Surrogate-model predictions

1. wurtzite GaN (P63mc), nearest-neighbor pair of a F interstitial and Nb on the Ga site: ML-HSE06 (remark: shallow levels aren't counted) E(0/-1) − E_VBM 3.07 eV
2. litharge-type SnO, Na_Sn-F_i pair: ML-estimated HSE06 (remark: shallow levels aren't counted) transition level above valence band (0/-1) 0.39 eV
3. 4H-SiC, Al on the Si sublattice directly beside an interstitial N atom: ML-HSE06 (remark: shallow levels aren't counted) transition level above valence band (0/-1) 1.71 eV
4. α-quartz SiO2 (P3221), extra F atom between lattice sites as a nearest neighbour of one Cu atom in an interstitial position: ML-HSE06 (remark: shallow levels aren't counted) thermodynamic +1/0 level above the valence band 2.53 eV
5. α-Al2O3, Sn_Al substitution next to a Ni interstitial: ML-estimated HSE06 (remark: shallow levels aren't counted) energy of the +3/+2 transition above the valence band top 2.22 eV
6. monoclinic HfO2, Sc substituting for Hf paired with Te on the O site: ML-estimated HSE06 (remark: shallow levels aren't counted) ε(+5/+3) − E_V 1.12 eV
7. hexagonal La2O3 (P-3m1), substitutional Ga on the La site in the first coordination shell of one C atom in place of a host La atom: surrogate HSE06 (remark: shallow levels aren't counted) transition level above valence band (-3/-5) 4.37 eV
8. wurtzite ZnO, I on O's site next to interstitial Be: ML-HSE06 (remark: shallow levels aren't counted) +3/+1 thermodynamic level (from VBM) 2.3 eV
9. beta-Ga2O3, vacancy left by a missing Ga atom paired with Sb occupying one Ga site at nearest-neighbour distance: estimated HSE06 (remark: shallow levels aren't counted) transition level above valence band (0/-1) 1.53 eV
10. HfZrO4 (Pc), P occupying one O site and the W_Zr substitutional defect side by side, an ordered alloy: ML-estimated HSE06 (remark: shallow levels aren't counted) +5/+3 thermodynamic level (from VBM) 2.07 eV
11. silicon, Au on Si's site next to Sn on Si's site: estimated HSE06 (remark: shallow levels aren't counted) 0/-1 level relative to the VBM 0.67 eV
12. wurtzite AlN (P63mc), As on N's site next to B on Al's site: ML-HSE06 (remark: shallow levels aren't counted) position of the +2/+1 level above the VBM 1.19 eV
13. zinc-blende AlAs (F-43m), Ta on the Al sublattice and one Ga atom in place of a host Al atom on neighbouring sites: estimated HSE06 (remark: shallow levels aren't counted) +2/+1 level, VBM-referenced 0.92 eV
14. zinc-blende InP, P vacancy beside a N atom occupying a P site: ML-HSE06 (remark: shallow levels aren't counted) transition level above valence band (+1/-1) 1.07 eV
15. quartz-type GeO2, Hf-on-Ge substitution in the first coordination shell of As at a site normally held by Ge: ML-estimated HSE06 (remark: shallow levels aren't counted) (+1/-1) level measured from the valence band maximum 4.23 eV
16. zinc-blende CdTe (F-43m), 1NN complex of a single Si atom replacing Cd with a single Na interstitial: ML-HSE06 (remark: shallow levels aren't counted) transition level above valence band (+3/+1) 0.9 eV